Estimates, from a fitted model

For each compound: ML-estimated volume per atom [Å³]; ML-estimated formation enthalpy per atom [eV/atom]; ML-estimated CTE [ppm/°C]
BaCe2FeS5 is 24, -2.02, 15.5
K3B20 is 10.6, -0.15, 9.8
Eu0.4Gd0.6Cl3O12 is 14.0, -0.73, 24.6
Ga21Ni10Ir4 is 14.1, -0.45, 12.6
K2CuZnAs6C6 (space group P-1) is 24, 0.32, 21.9
TlDyS2 is 26, -1.66, 15.2
TiNi3N2 is 9.9, -0.51, 11.4
Au2BiLa2 (space group P4/mbm) is 27, -0.90, 15.1